bismuth oxyselenide in C2/c, monoclinic, C substituting for Se by ML-r2SCAN+rVV10 with HSE06 band edges (remark: further charges may be stable) -> charge-state transition level (+/0) referenced to the VBM 1.1 eV
dititanium nitride in P-3m1, trigonal, (10-12) facet by ML-RPBE -> adsorption energy of atomic oxygen at the GGA-RPBE level -3.3 eV
monoclinic HZO(001) [ferroelectric hafnia (100)] on top of RbTmS₂(0001), fit 3 by ML-r2SCAN+rVV10 with HSE06 band edges (remark: 4f levels left out) -> band offset VBM(HfZrO₄) − VBM(RbTmS₂) -4.9 eV
Ba6ZrS8 in Fm-3m by ML-r2SCAN+rVV10 -> compression modulus 44 GPa
BaYb2Sn7Pb6S20 in P1 by ML-r2SCAN+rVV10 -> conduction-band effective mass 6 m_e
MgGe₃Au₂ in P-1, triclinic by ML-r²SCAN -> ρ(300 K) 37 μΩ·cm
BiIn₂Au₃ in Cmcm, orthorhombic by ML-r²SCAN -> compression modulus 81 GPa
MgFeVAs₂O₈F₂ in P-1, triclinic by ML-r2SCAN+U -> hole effective mass mp* 23 m_e
SrZnO2 in P3121 by ML-r2SCAN0 (remark: without LO-TO splitting) -> highest-frequency Γ mode without LO–TO splitting 675 1/cm
silica covered by MgZn by ML-r²SCAN (remark: a learned potential made the glass) -> work of separation W_sep without relaxation 1.0 J m⁻²
HoLiTe₂ in I4₁/amd, tetragonal, Te vacancy, in the growth limit that most favours this defect by ML-r2SCAN+rVV10 with HSE06 band edges (remark: further charges may be stable) -> E_form (EF at midgap) 1.0 eV
La₂Si₂N₄S in P2₁, monoclinic by ML-r²SCAN -> predicted bandgap 2.7 eV
AlₓGa₁₋ₓSb (x = 0.5)/In₀.₃₇₅Al₀.₃₁₂₅Ga₀.₃₁₂₅Sb interface on a (001) InAs substrate by ML-HSE06 + spin-orbit coupling (remark: this method failed a lab check) -> band offset CBM(In₀.₃₇₅Al₀.₃₁₂₅Ga₀.₃₁₂₅Sb) − CBM(Al₀.₅Ga₀.₅Sb) -0.2 eV
FrNiI3 in P63/mmc, (20-21) surface, from the bulk band edges by ML-r2SCAN+U+rVV10 -> IP 5.8 eV
IrGa on Si(001), with segregated C by ML-r2SCAN with HSE06 band edges (remark: this method failed a lab check) -> n-SBH 0.7 eV
glassy Co₈₂B₁₁Fe₇ by ML-r²SCAN (remark: a learned potential made the glass) -> density (d) 8.5 g/cc
SmCoFeCP in C2/m by ML-r²SCAN -> formation energy per atom -0.6 eV per atom
In₀.₁₈₇₅Al₀.₇₅Ga₀.₀₆₂₅As/InₓGa₁₋ₓAs (x = 0.3125) interface on a (001) GaAs substrate by ML-HSE06 + spin-orbit coupling (remark: this method failed a lab check) -> band offset VBM(In₀.₁₈₇₅Al₀.₇₅Ga₀.₀₆₂₅As) − VBM(In₀.₃₁₂₅Ga₀.₆₈₇₅As) -0.5 eV
Ta3Nb6Pt in P21/m, (001) surface by ML-r²SCAN -> work function φ 4.2 eV
gallium sesquioxide in C2/m, monoclinic, Zn substituting for Ga by ML-PBE0 (remark: further charges may be stable) -> charge-state transition level (0/-) referenced to the VBM 1.4 eV
amorphous Al60Ni29Zr11 oxynitride with 25% N by ML-r²SCAN (remark: a learned potential made the glass) -> DC dielectric constant 12
GaInMg₂Rb₂F₁₂ in C2, monoclinic by ML-r²SCAN -> predicted bandgap 6.1 eV
Ga₃Sr₃BP₂ in P4/mmm, tetragonal by ML-r²SCAN -> unscreened plasma frequency 3.6 eV
HfOs3B8 in P63/mmc by ML-r²SCAN -> predicted bandgap 0.0 eV